Estimated by a model fitted to DFT

film of tetragonal TaO2(110) on orthorhombic ScGe(111)
functional: estimated r2SCAN+rVV10
work of separation: 1.35 J/m²

film of cubic BaMoO3(100) on orthorhombic YGe(111)
functional: estimated r2SCAN+rVV10
work of separation: 1.99 J/m²

film of tetragonal In(001) on cubic Li2Te(111)
functional: estimated r2SCAN+rVV10
remark: this method failed a lab check: work of separation
work of separation: 0.38 J/m²

film of trigonal Ta2C(10-10) on orthorhombic Y3Ge4(001)
functional: estimated r2SCAN+rVV10
work of separation: 3.44 J/m²

I4/mmm Gd2BiO2(101) on P6/mmm ZrB2(11-20)
functional: estimated r2SCAN+rVV10
work of separation: 1.85 J/m²

film of tetragonal MnGa(001) on orthorhombic BaB2Se6(001)
functional: estimated r2SCAN+rVV10
remark: this method failed a lab check: work of separation
work of separation: 1.92 J/m²

P63/mmc Ti2InN(0001) on Pm-3m HoHg(110)
functional: estimated r2SCAN+rVV10
work of separation: 3.15 J/m²

film of orthorhombic IrGe(001) on orthorhombic BaPdS2(010)
functional: estimated r2SCAN+rVV10
remark: this method failed a lab check: work of separation
work of separation: 1.37 J/m²

film of cubic TiW(110) [bcc (110)] on trigonal MgCl2(0001)
functional: estimated r2SCAN+rVV10
remark: this method failed a lab check: work of separation
work of separation: 0.26 J/m²

film of hexagonal Ta4AlC3(0001) on cubic Co2FeAl(110)
functional: estimated r2SCAN+rVV10
work of separation: 4.93 J/m²

P-3m1 Ni2In3(10-10) on Pnma CsPbBr3(010)
functional: estimated r2SCAN+rVV10
remark: this method failed a lab check: work of separation
work of separation: 0.73 J/m²

P6/mmm NbB2(11-20) on P63mc GaN(0001)A
functional: estimated r2SCAN+rVV10
remark: this method failed a lab check: work of separation
work of separation: 3.41 J/m²

Cr(110)/TaB(111) interface
functional: estimated r2SCAN+rVV10
remark: this method has passed no lab check, and failed one on pairs that react
work of separation: 4.42 J/m²

film of rhombohedral RbHoSe2(10-14) on hexagonal Na3Sb(0001)
functional: estimated r2SCAN+rVV10
work of separation: 0.5 J/m²

Pm-3m ScRh3(100) on P6/mmm NbB2(11-20)
functional: estimated r2SCAN+rVV10
work of separation: 4.87 J/m²

Sn(100)/PbWO4(001) interface
functional: estimated r2SCAN+rVV10
remark: this method failed a lab check: a work of adhesion's change between two substrates
work of separation: 0.39 J/m²